Surrogate-model predictions

Calculations on the BeTe(100)/cubic C(100) interface with ML-r2SCAN+rVV10 yield a work of separation per unit area of 2.8 J/m².
With ML-r2SCAN+rVV10, we obtain for the cubic ZnS(100)/BaWO<sub>4</sub>(112) interface a work of separation per unit area of 0.7 J/m².
Calculations on the Nb<sub>3</sub>Se<sub>4</sub>(10-10)/tetragonal BaTiO<sub>3</sub>(110) interface with ML-r2SCAN+rVV10 (remark: this method failed a lab check: work of separation) yield a work of separation per unit area of 1.3 J/m².
Calculations on the Zr<sub>5</sub>Al<sub>3</sub>C(10-10)/ZnTe(100) interface with ML-r2SCAN+rVV10 (remark: this method failed a lab check: work of separation) yield a work of separation per unit area of 1.5 J/m².
With ML-r2SCAN+rVV10, we obtain for the SrMg<sub>2</sub>N<sub>2</sub>(10-11)/Tm<sub>2</sub>O<sub>2</sub>S(01-11) interface a work of separation per unit area of 1.4 J/m².
Calculations on the NiB(110)/CdTe(110) interface with ML-r2SCAN+rVV10 (remark: this method failed a lab check: work of separation) yield a work of separation per unit area of 1.2 J/m².
Calculations on the TaP(103)/Au(111) interface with ML-r2SCAN+rVV10 yield a work of separation per unit area of 1.8 J/m².
Calculations on the TaO<sub>2</sub>(101)/BaSiN<sub>2</sub>(010) interface with ML-r2SCAN+rVV10 (remark: this method failed a lab check: work of separation) yield a work of separation per unit area of 0.5 J/m².